Machine-learning estimates

## O-terminated diamond(110)–aluminum interface
ML-r2SCAN results
interface energy: -4.68 J/m²

## Hf5Si3 on ZnS(110)
ML-r2SCAN results
interface energy: 0.21 J/m²